* TaRhSb (Pnma): ML-r²SCAN estimated electronic band gap 0.00 eV
* Si0.5Mg0.44La0.06O0.568N0.641 glass: ML-r2SCAN with HSE06's shift (remark: a learned potential made the glass; this method failed a lab check) estimated E_g (Tauc) 4.70 eV
* ScNiAs (F-43m): ML-r²SCAN κ_L (avg., isotopically pure, 300 K, r2SCAN-BTE) 15.3 W/(m K)
* B50Hf28N22 glass (mass density 2.343 g cm⁻³): ML-r2SCAN+rVV10 (remark: a learned potential made the glass) formation energy per atom -0.87 eV per atom
* bilayer Nb2CdSe6: ML-r2SCAN+rVV10 (remark: this method failed a lab check) work of separation 0.332 J m-2
* KScSiS4 (P21): ML-r2SCANh formation energy -1.56 eV per atom
* SrBaZnP2 (Cmc21), Ba vacancy: ML-r2SCAN with HSE06 band edges (remark: further charges may be stable) trap level E_t − E_v (0/-) 0.08 eV
* NiAl(110) contact to ML MoSi2N4: ML-r2SCAN+rVV10 ideal work of separation (unrelaxed) 0.33 J m-2
* Ti3Pt5 on Si(001), with segregated Se: ML-r2SCAN with HSE06 band edges (remark: this method failed a lab check) n-type SBH 0.45 eV
* Mg8Zn2In (010) (Immm): ML-r²SCAN surface energy γ 0.72 J m-2
* Na2AlTaO5 (Pnma): ML-r²SCAN low-frequency dielectric constant 17.4
* Ba2TiSiP4 (Fddd): ML-r2SCAN+rVV10 κ_L (avg., isotopically pure, 300 K, r2SCAN-BTE) 2.19 W/(m K)
* Fm-3m Rb2PbCl6(110) with a Pmc21 AlInN2(010) [wurtzite (10-10)] overlayer: ML-r2SCAN+rVV10 with HSE06 band edges valence band offset of the film with respect to the substrate 1.30 eV
* Y (yttrium) (P63/mmc), Ti in dilute solid solution: ML-r²SCAN solution energy referenced to the solute's elemental chemical potential 0.76 eV
* Fd-3m Ge(111) with an I-42d AgAlTe2(110) overlayer, fit 2: ML-r2SCAN+rVV10 with HSE06 band edges valence band offset of the film with respect to the substrate -0.98 eV
* Hf4V6BeAl (P-3m1): ML-r²SCAN formation energy -0.09 eV per atom
* B0.65Si0.21Zr0.14O1.02N0.437 glass: ML-r2SCAN+rVV10 (remark: a learned potential made the glass) mass density (ρ) 2.65 g/cm³
* VRh on SiGe(110): ML-r2SCAN with HSE06 band edges (remark: this method failed a lab check) n-type SBH 0.73 eV
* TiWO4 (001) (Cmcm): ML-r2SCAN+rVV10 work function Φ 4.38 eV
* Ti3Cu2Zn (P2/m): ML-r²SCAN intraband plasma frequency 3.12 eV
* Cs3Ca10Mg5H33 (P63/mmc): ML-HSE estimated electronic band gap 3.50 eV
* CoPdO2 (R-3m), O migration by the vacancy mechanism, path: the easiest: ML-r2SCAN+U on a learned potential's paths E_m 4.29 eV
* MgFe2O3 (Cmcm), V(O)^×, O-rich: ML-r²SCAN energy of formation 4.93 eV
* CrSnO2 (0001) (R-3m): ML-r²SCAN work function Φ 3.78 eV
* Mg2Ge3O8 (11-20) (P63mc), from the bulk band edges: ML-r²SCAN valence band maximum below the vacuum level 7.60 eV
* Y2Ag3GeTe6 (C2/m): ML-r²SCAN intrinsic resistivity at 300 K 111 μΩ·cm
* Bi4PdTe3 (R3m): ML-r2SCAN+rVV10 formation energy -0.19 eV per atom
* Ti0.62Si0.38O1.405N0.396 glass: ML-r²SCAN (remark: a learned potential made the glass) formation energy per atom -2.47 eV per atom
* LaGe–4H-SiC(0001) interface: ML-r2SCAN with HSE06 band edges (remark: this method failed a lab check) n-type SBH 0.99 eV
* 48.8Ta2O5–37.4SiO2–13.8Al2O3 glass (mol%): ML-r2SCAN+rVV10 (remark: a learned potential made the glass) formation energy per atom -3.02 eV per atom
* 57.1SnO2–22.1Al2O3–20.7Y2O3 glass (mol%): ML-r2SCAN+rVV10 (remark: a learned potential made the glass) formation energy per atom -2.76 eV per atom
* Pd5B2–4H-SiC(000-1) interface: ML-r2SCAN with HSE06 band edges (remark: this method failed a lab check) n-type SBH 1.17 eV